Surrogate-model predictions

compound & theory & remark & result \\
\hline
cubic MgPd (110)/orthorhombic CsPbBr$_{3}$ (010) junction & estimated r²SCAN+rVV10 & this method failed a lab check: work of separation & work of separation (WoS) 0.8 J m-2 \\
cubic HfN (100)/post-perovskite CaPtO$_{3}$ (011) junction & estimated r²SCAN+rVV10 & this method failed a lab check: work of separation & work of separation (WoS) 4.2 J m-2 \\
orthorhombic LaYO$_{3}$ (100)/cubic ScNiSb (110) junction & estimated r²SCAN+rVV10 & - & work of separation (WoS) 1.9 J m-2 \\
orthorhombic Sr$_{2}$Ta$_{2}$O$_{7}$ (010)/PuBr3-type DyCl$_{3}$ (001) junction & estimated r²SCAN+rVV10 & - & work of separation (WoS) 0.3 J m-2 \\
cubic perovskite SrMnO$_{3}$ (100)/triclinic HfZrO$_{4}$ (001) [baddeleyite (001)] junction & estimated r²SCAN+rVV10 & - & work of separation (WoS) 2.4 J m-2 \\
cubic TiW (111) [bcc (111)]/orthorhombic Sb$_{2}$Se$_{3}$ (100) junction & estimated r²SCAN+rVV10 & this method failed a lab check: work of separation & work of separation (WoS) 3.1 J m-2 \\
Re (0001) bonded to NaCl (110) (rock salt type) & estimated r²SCAN+rVV10 & this method failed a lab check: a work of adhesion's change between two substrates & interfacial cleavage energy 0.5 J m-2 \\
P-3m1 PtSe2(0001) on P4/nmm BaHBr(001) & estimated r²SCAN+rVV10 & this method failed a lab check: work of separation & work of separation (WoS) 0.3 J m-2 \\
orthorhombic K$_{2}$Se$_{3}$ (110)/hexagonal ZnS (10$\bar{1}$0) [4H polytype] junction & estimated r²SCAN+rVV10 & - & work of separation (WoS) 0.4 J m-2 \\
Pm-3m ThTe(110) on Pm-3m SrTl(100) & estimated r²SCAN+rVV10 & - & work of separation (WoS) 1.4 J m-2 \\
rutile-type IrO$_{2}$ (110)/cubic TiRu (110) junction & estimated r²SCAN+rVV10 & - & work of separation (WoS) 5.1 J m-2 \\
hexagonal Zr (0001)/body-centered cubic W (111) junction & estimated r²SCAN+rVV10 & - & work of separation (WoS) 4.7 J m-2 \\
cubic HoTl (110)/hexagonal TaB$_{2}$ (10$\bar{1}$1) junction & estimated r²SCAN+rVV10 & - & work of separation (WoS) 2.4 J m-2 \\
tetragonal Nb$_{5}$Te$_{4}$ (110)/bct In (101) junction & estimated r²SCAN+rVV10 & - & work of separation (WoS) 0.7 J m-2 \\
P63/mmc Ru(10-10) on P4/nmm BiOF(001) & estimated r²SCAN+rVV10 & this method failed a lab check: work of separation & work of separation (WoS) 1 J m-2 \\
I4/mcm Ta2Si(101) on Pm-3m LuPd(100) & estimated r²SCAN+rVV10 & - & work of separation (WoS) 3.3 J m-2 \\